{"formula": "TlDySe2", "sg": "#166", "case": "(0001) slab", "xc": "ML-r²SCAN+rVV10", "remark": "4f levels left out", "IP [eV]": 4.19}